Surrogate-model predictions

pyrite-type PdAs2(110) on top of body-centered cubic V(110)
functional: ML-r2SCAN+rVV10
ideal work of separation: 3.7 J/m^2

tetragonal HfH2(101) on top of cubic BaSnO3(110)
functional: ML-r2SCAN+rVV10
remark: this method failed a lab check: work of separation
ideal work of separation: 2.72 J/m^2